Machine-learning estimates, not calculations

tetragonal GeO2, Cl_i-N_i pair / surrogate HSE06 / neutral binding energy 2.9 eV